Formula	Functional	Mass per unit volume [g cm⁻³]
amorphous Se70Ti22Ta8 oxide	an ML model of a learned potential	4.07